the In$_{0.1875}$Ga$_{0.8125}$As$_{0.3125}$Sb$_{0.6875}$/InSb$_{0.4375}$P$_{0.5625}$ interface, (110) orientation, at the in-plane lattice constant of GaSb was studied in ML-HSE06 + SOC (remark: this method failed a lab check), where its hole barrier from In$_{0.1875}$Ga$_{0.8125}$As$_{0.3125}$Sb$_{0.6875}$ into InP$_{0.5625}$Sb$_{0.4375}$ equals 0.3 eV.

Within ML-r2SCAN meta-GGA, PtAuMgCa$_6$ in Immm is found to have a shear modulus of 14 GPa.

The (112) surface of Sn$_2$Pt$_2$Y in P4/nmm was studied in ML-RPBE, where its ΔE_OH* (RPBE) equals -0.8 eV.

A vanadium-for-La substitution in YLa$_2$B$_3$O$_9$ in C2/c was studied in ML-DD-RSH-CAM (remark: further charges may be stable), where its acceptor ionization energy (0/-) equals 4.3 eV.

Within ML-r2SCAN with HSE06 band edges, Ho on Er's site in ErPO4 in I41/amd (in the growth that favours it most) (remark: further charges may be stable) is found to have a formation energy with the Fermi level at midgap of 0.0 eV.

Within ML-r2SCAN with HSE06's shift, amorphous Fe92B8 oxynitride with 5% N (remark: a learned potential made the glass; this method failed a lab check) is found to have an estimated Tauc bandgap E$_g$ of 3.7 eV.

Within ML-r2SCAN meta-GGA, the (01-15) surface of NaRuO3 in R-3c is found to have a valence band maximum below the vacuum level of 5.6 eV.

Within ML-r2SCAN with HSE06 band edges, 3C-SiC(100) contacted by ScIn$_3$ (remark: this method failed a lab check) is found to have an electron Schottky barrier of 0.3 eV.